A fitted model's guesses for known or invented materials (not simulated directly)

interface between Sr(001) and Li$_2$SiO$_3$(100) (lithium metasilicate type) / ML-r2SCAN+rVV10 (remark: this method failed a lab check) / work of separation 0.43 J/m²
Fe/β-Ga$_2$O$_3$(001) / ML-r2SCAN / interface energy 3.71 J/m²
GeLiSe$_2$ in P$\bar{1}$, N$_{\mathrm{Se}}$ center / ML-r2SCAN with HSE06 band edges (remark: further charges may be stable) / transition level above valence band (0/-1) 0.64 eV
monoclinic Bi2AlS4Br in C2/m / ML-r2SCAN+rVV10 / mean lattice thermal conductivity with one isotope of each element at 300 K by the Boltzmann equation in r2SCAN 1.72 W/(m K)
Zr in P6$_3$/mmc, dilute solid solution of calcium / ML-r2SCAN / heat of solution from its element 1.10 eV
Ni$_2$P/AlGaAs$_2$(001) / ML-r2SCAN with HSE06 band edges (remark: this method failed a lab check) / electron barrier 1.02 eV
B$_2$BiLuO$_6$ in R$\bar{3}$, V$_{\mathrm{O}}^{0}$ center, O-rich regime / ML-r2SCAN / defect formation energy 5.92 eV
amorphous SiO$_2$ covered by TcSr / ML-r2SCAN (remark: a learned potential made the glass; this method failed a lab check) / effective work function 2.91 eV
GaInLi$_2$Se$_2$Te$_2$ in C2, V$_{\mathrm{Li}}^{0}$ center, Li-rich regime / ML-r2SCAN+rVV10 / defect formation energy 2.89 eV
Sn in I4$_1$/amd, dilute solid solution of palladium / ML-r2SCAN / heat of solution from its element -0.49 eV
Au$_5$PtSc$_6$ in Immm, (121) facet / ML-RPBE / adsorption energy of N by RPBE -1.14 eV
GaNi$_2$O$_7$Sr$_2$Y in Ima2 / ML-r2SCAN+U / mean electron mass 0.71 m_e